{"formula": "rhombohedral Ba3As2O8 (0001)/monoclinic TaON (100) heterojunction", "xc": "ML-r2SCAN+rVV10 with HSE06 band edges", "barrier height for holes going from Ba3As2O8 to TaON [eV]": 1.36}